Estimates, from a fitted model

For each compound: ML-estimated E_g [electron volts]; ML-estimated high-frequency dielectric constant
In0.1Ga0.9As: 1.26, 11.1
B1 Cd1 O5 P1: 5.54, 2.94
ZnI2O5.1S0.9: 3.75, 3.47
Cu2 Eu3 K1 O6 Sr1: 1.64, 5.1
RbH3C2S3: 3.87, 3.16
Ca1 O2 Pd1: 1.36, 6.3
Ag2 B1 S3: 2.47, 5.9
F1 O2 Sb1: 3.57, 3.24
BaIn1.8Tm0.2Se4: 2.27, 5.9
Cl2 Cs1 Na1 (Cmcm, #63): 7.81, 2.44
H1 In1 O8 S2: 5.36, 2.63
Br2 C6 Cd1 Hg3 N6 S6: 3.40, 3.86
BiTeH: 0.49, 16.0
Bi1 S3 Yb1 (Cmcm, #63): 1.08, 9.6
CuGa0.74Al0.26Se2: 1.87, 7.2
Ga2AlO3: 4.03, 3.63
Au1 Cl1 H10 In6: 2.42, 5.5
Mg0.4Ni0.6O: 4.12, 4.10
LiTb2AgO4: 3.38, 4.22
Ce2.85Lu0.15WO7: 1.92, 4.58
Bi6 Ni2 O11: 2.34, 5.8
As6 Co4 Li4 O23 Ru1: 2.46, 3.38
NdZnS3: 2.27, 7.0
Rb2Al3AgSe6: 2.72, 4.34